Output of a DFT surrogate for possibly hypothetical materials (not simulated directly).

Formula  Symmetry  System  Method  Remark  Result
Cu(111) on RhSi(001) (FeSi structure)  -  -  ML-r2SCAN+rVV10  this method failed a lab check  separation work 2.93 J/m²
orthorhombic Ba2 Ge4 In3 Mg7 Rh1  #25  (001) face  ML-r²SCAN  -  work function 2.53 eV
SrZrO₃ (001) [Pnma]/KNbO₃ (010) [Amm2] stack  -  -  ML-r2SCAN+rVV10 with HSE06 band edges  -  VBO (SrZrO₃ − KNbO₃) -0.01 eV
BaPtCuAl5  Imm2  -  ML-r²SCAN  -  bulk modulus B 80 GPa